formula, method, remark, VBO (InAs relative to In0.5625Al0.4375Sb) [eV]
InAs/Al0.4375In0.5625Sb grown on InAs(001), ML-HSE06 with spin–orbit coupling, this method failed a lab check, -0.63